Estimated by a model fitted to DFT

Th(100) [Fm-3m] covered by WB(001) [I4_1/amd] was studied in ML-r2SCAN+rVV10, where its work of separation equals 3.59 J/m².
YSi2(10-10) [P6/mmm] covered by Co(0001) [P6_3/mmc] was studied in ML-r2SCAN+rVV10, where its work of separation equals 3.22 J/m².
Within ML-r2SCAN+rVV10, Nb(110) on a HfC(001) substrate (remark: this method has passed no lab check, and failed one on pairs that react) is found to have a work of separation of 3.3 J/m².
ZnRh2O4(110) [Fd-3m] covered by CdBr2(0001) [P6_3mc] was studied in ML-r2SCAN+rVV10, where its work of separation equals 0.87 J/m².
Ir(110) [Fm-3m] covered by Pt(111) [Fm-3m] was studied in ML-r2SCAN+rVV10, where its work of separation equals 4.53 J/m².
Au(111) on a PbO(001) substrate was studied in ML-r2SCAN+rVV10 (remark: this method failed a lab check: a work of adhesion's change between two substrates), where its work of separation equals 0.74 J/m².
NbGa3(001) [I4/mmm] covered by TaIr3(110) [Pm-3m] was studied in ML-r2SCAN+rVV10, where its work of separation equals 4.65 J/m².
CdZnTe2(100) [P-4m2] [zincblende (110)] covered by SiC(110) [F-43m] was studied in ML-r2SCAN+rVV10, where its work of separation equals 1.29 J/m².
GeTe(100) [Fm-3m] covered by Rb2HgO2(110) [I4/mmm] was studied in ML-r2SCAN+rVV10, where its work of separation equals 0.45 J/m².
SmRh(100) [Pm-3m] covered by Ta2B(101) [I4/mcm] was studied in ML-r2SCAN+rVV10, where its work of separation equals 4.68 J/m².
GaSb(111)A [F-43m] covered by Ga2O3(0001) [R-3c] was studied in ML-r2SCAN+rVV10, where its work of separation equals 0.76 J/m².
Within ML-r2SCAN+rVV10, YB2(11-20) [P6/mmm] covered by Cd(10-10) [P6_3/mmc] is found to have a work of separation of 1.97 J/m².
ThOSe(001) [P4/nmm] covered by K2HgO2(001) [I4/mmm] was studied in ML-r2SCAN+rVV10, where its work of separation equals 0.31 J/m².
Within ML-r2SCAN+rVV10, AuZn(111) [Pm-3m] covered by LaNi2(111) [Fd-3m] is found to have a work of separation of 2.51 J/m².
Within ML-r2SCAN+rVV10, P63/mmc VP(10-10) on R-3m NaN3(11-20) (remark: this method failed a lab check: work of separation) is found to have a work of separation of 0.27 J/m².
Within ML-r2SCAN+rVV10, P-3m1 Ta2C(0001) on R-3m Bi(0001) is found to have a work of separation of 1.58 J/m².